* BaTaF₇ (No. 11): ML-r2SCAN band gap pressure coefficient -3 meV/GPa
* LaTaO₃(SeO₃) (No. 2): ML-r2SCAN+SOC conduction-band spin splitting 0.0 meV
* Sm₂NiSn₆ (No. 164): ML-r2SCAN reflectance at 633 nm 62.5 %
* NaErS₂ (No. 166): ML-r2SCAN high-frequency edge of the phonon DOS 317 1/cm